Neural-network predictions for real and hypothetical materials.

melt-quenched amorphous SiLaOxNy (Si:La = 94:6, O:N = 86:14) was studied in ML-r2SCAN with HSE06's shift (remark: a learned potential made the glass; this method failed a lab check), where its predicted optical band gap (Tauc) equals 5.87 eV.
Within ML-r2SCAN with HSE06's shift, melt-quenched amorphous Ge0.83Si0.17O2 (remark: a learned potential made the glass; this method failed a lab check) is found to have a predicted optical band gap (Tauc) of 5.12 eV.
Within ML-r2SCAN with HSE06's shift, melt-quenched amorphous Ba0.42Zr0.37Ta0.21O1.685 (remark: a learned potential made the glass; this method failed a lab check) is found to have a predicted optical band gap (Tauc) of 5.23 eV.
amorphous B62Te38 oxide was studied in ML-r2SCAN with HSE06's shift (remark: a learned potential made the glass; this method failed a lab check), where its predicted optical band gap (Tauc) equals 3.95 eV.
amorphous Si50Sn28Cu22 oxynitride with 50% N was studied in ML-r2SCAN with HSE06's shift (remark: a learned potential made the glass; this method failed a lab check), where its predicted optical band gap (Tauc) equals 3.08 eV.
Within ML-r2SCAN with HSE06's shift, melt-quenched amorphous Ge0.15Si0.26Se0.59 (remark: a learned potential made the glass; this method failed a lab check) is found to have a predicted optical band gap (Tauc) of 1.94 eV.
Within ML-r2SCAN with HSE06's shift, melt-quenched amorphous As0.51Se0.48S0.01 (remark: a learned potential made the glass; this method failed a lab check) is found to have a predicted optical band gap (Tauc) of 1.43 eV.
Within ML-r2SCAN with HSE06's shift, melt-quenched amorphous Zr0.93Hf0.05Al0.02O1.99 (remark: a learned potential made the glass; this method failed a lab check) is found to have a predicted optical band gap (Tauc) of 5.06 eV.